Surrogate-model predictions

Task: estimate the surrogate r²SCAN result for migration of the Re_Zn–Vac_Zn pair in zinc monoselenide (singly negative).
Answer: migration barrier 1.88 eV

Q: What does estimated r²SCAN give for migration of the Hf_Sc–Vac_Sc pair in bixbyite scandium sesquioxide (doubly negative)?
A: The migration barrier is 3.16 eV.

Task: estimate the ML-predicted HSE06 result for yttrium incorporated on the silicon sublattice next to sulfur incorporated on the oxygen sublattice in α-quartz silicon(IV) oxide (space group P3221, No. 154).
Answer: complex binding energy (S_O× + Y_Si× -> (S_O–Y_Si)×, energy cost of separating the pair) 2.06 eV

Task: estimate the surrogate HSE06 result for niobium incorporated on the gallium sublattice next to cadmium incorporated on the gallium sublattice in gallium monophosphide.
Answer: complex binding energy (Cd_Ga′ + Nb_Ga× -> (Cd_Ga–Nb_Ga)′, energy cost of separating the pair) 0.1 eV

Task: estimate the estimated HSE06 result for Fe_i migration in β-gallium sesquioxide (net charge 0).
Answer: migration barrier 0.15 eV

Task: estimate the surrogate HSE06 result for interstitial iron next to beryllium incorporated on the aluminum sublattice in aluminium nitride.
Answer: complex binding energy (Be_Al′ + Fe_i•• -> (Be_Al–Fe_i)•, energy cost of separating the pair) 2.22 eV

Task: estimate the surrogate HSE06 result for an oxygen vacancy defect next to germanium incorporated on the beryllium sublattice in wurtzite beryllium monoxide (remark: shallow levels aren't counted).
Answer: (3−/2−) defect level above the top of the valence band 8.59 eV

Task: estimate the ML-predicted HSE06 result for tin incorporated on the gallium sublattice next to sulfur incorporated on the oxygen sublattice in indium gallium zinc oxide (space group P2/m, No. 10) (an ordered alloy).
Answer: complex binding energy (neutral pair from neutral constituents, energy cost of separating the pair) -0.01 eV

Q: What does estimated HSE06 give for tellurium incorporated on the nitrogen sublattice next to strontium incorporated on the silicon sublattice in beta-trisilicon tetranitride (space group P63/m, No. 176)?
A: The complex binding energy (neutral pair from neutral constituents, energy cost of separating the pair) is 5.6 eV.

Q: What does estimated HSE06 give for potassium incorporated on the boron sublattice next to fluorine incorporated on the arsenic sublattice in c-boron monoarsenide (remark: shallow levels aren't counted)?
A: The (−/0) defect level above the top of the valence band is 1.23 eV.

Q: What does surrogate HSE06 give for interstitial sodium next to an arsenic vacancy defect in gallium monoarsenide?
A: The complex binding energy (Vac_As′ + Na_i• -> (Vac_As–Na_i)×, energy cost of separating the pair) is 0.81 eV.

Task: estimate the ML-HSE06 result for ruthenium incorporated on the carbon sublattice next to fluorine incorporated on the silicon sublattice in 3C-carborundum (remark: shallow levels aren't counted).
Answer: (0/+) defect level above the top of the valence band 1.95 eV

Q: What does ML-estimated HSE06 give for interstitial sodium next to interstitial potassium in indium monophosphide?
A: The complex binding energy (neutral pair from neutral constituents, energy cost of separating the pair) is -0.27 eV.

Task: estimate the estimated HSE06 result for Al on Zn's site next to Mg on Zn's site in zinc-blende ZnS (space group F-43m).
Answer: complex binding energy (Al_Zn• + Mg_Zn× -> (Al_Zn–Mg_Zn)•, energy cost of separating the pair) 0.06 eV

Task: estimate the estimated r²SCAN result for migration of the Ti_Mg–Vac_Mg pair in magnesium monoxide (doubly negative).
Answer: migration barrier 2.46 eV

Task: estimate the ML-HSE06 result for molybdenum incorporated on the tungsten sublattice next to gallium incorporated on the tungsten sublattice in 2H-tungsten(IV) selenide (space group P63/mmc, No. 194) (remark: shallow levels aren't counted).
Answer: (−/0) defect level below the bottom of the conduction band 1.2 eV

Q: What does ML-estimated HSE06 give for interstitial nickel next to interstitial hydrogen in elemental silicon?
A: The complex binding energy (Fermi energy at the conduction band edge, energy cost of separating the pair) is 0.6 eV.

Q: What does ML-estimated HSE06 give for niobium incorporated on the hafnium sublattice next to arsenic incorporated on the hafnium sublattice in monoclinic hafnium(IV) oxide (space group P21/c, No. 14) (remark: shallow levels aren't counted)?
A: The (4−/3−) defect level below the bottom of the conduction band is 0.6 eV.

Task: estimate the ML-HSE06 result for C on O's site next to Ca on Si's site in Si2N2O (space group Cmc21).
Answer: complex binding energy (Fermi energy at mid-gap, energy cost of separating the pair) 0.06 eV

Q: What does ML-r²SCAN give for Ba migration by the vacancy mechanism in Ru (space group P63/mmc) (hcp, on Ru's site, paired with a vacancy of Ru)?
A: The migration barrier is 2.77 eV.

Task: estimate the ML-HSE06 result for interstitial lithium next to nitrogen incorporated on the oxygen sublattice in rutile germanium(IV) oxide.
Answer: complex binding energy (N_O••••• + Li_i• -> (N_O–Li_i)••••••, energy cost of separating the pair) -1.09 eV

Task: estimate the estimated HSE06 result for carbon incorporated on the zirconium sublattice next to arsenic incorporated on the oxygen sublattice in hafnium zirconate (space group Pc, No. 7) (an ordered alloy) (remark: shallow levels aren't counted).
Answer: (+/3+) defect level above the top of the valence band 2.55 eV

Q: What does ML-predicted HSE06 give for sodium incorporated on the silicon sublattice next to germanium incorporated on the silicon sublattice in zircon-type ZrSiO4?
A: The complex binding energy (Ge_Si× + Na_Si′ -> (Ge_Si–Na_Si)′, energy cost of separating the pair) is 0.21 eV.

Task: estimate the surrogate HSE06 result for interstitial oxygen next to interstitial iron in carbon (space group Fd-3m, No. 227).
Answer: complex binding energy (Fe_i• + O_i′′ -> (Fe_i–O_i)′, energy cost of separating the pair) 4.03 eV

Q: What does surrogate HSE06 give for scandium incorporated on the zinc sublattice next to fluorine incorporated on the oxygen sublattice in zinc monoxide?
A: The complex binding energy (neutral pair from neutral constituents, energy cost of separating the pair) is -0.66 eV.

Task: estimate the ML-estimated HSE06 result for Y on La's site next to interstitial K in hexagonal La2O3 (space group P-3m1) (remark: shallow levels aren't counted).
Answer: (0/+) defect level above the top of the valence band 5.01 eV

Q: What does surrogate HSE06 give for interstitial copper next to chlorine incorporated on the oxygen sublattice in α-aluminum(III) oxide (space group R-3c, No. 167) (remark: shallow levels aren't counted)?
A: The (0/2+) defect level above the top of the valence band is 6.59 eV.

Q: What does estimated HSE06 give for carbon incorporated on the oxygen sublattice next to beryllium incorporated on the indium sublattice in c-diindium trioxide?
A: The complex binding energy (Fermi level at the host's own trapped hole's level, energy cost of separating the pair) is 2.47 eV.

Q: What does ML-estimated HSE06 give for a nitrogen vacancy defect next to lithium incorporated on the boron sublattice in cubic boron nitride?
A: The complex binding energy (Fermi energy at mid-gap, energy cost of separating the pair) is 3.58 eV.

Q: What does ML-predicted HSE06 give for interstitial copper next to germanium incorporated on the yttrium sublattice in cubic yttrium sesquioxide?
A: The complex binding energy (Ge_Y′ + Cu_i× -> (Ge_Y–Cu_i)′, energy cost of separating the pair) is 1.46 eV.

Q: What does estimated HSE06 give for Cu on Ga's site next to interstitial K in wurtzite GaN (space group P63mc)?
A: The complex binding energy (Cu_Ga× + K_i• -> (Cu_Ga–K_i)•, energy cost of separating the pair) is 0.41 eV.

Q: What does ML-HSE06 give for an aluminum self-interstitial next to tungsten incorporated on the aluminum sublattice in rhombohedral lanthanum aluminium oxide?
A: The complex binding energy (W_Al• + Al_i••• -> (W_Al–Al_i)••••, energy cost of separating the pair) is -0.06 eV.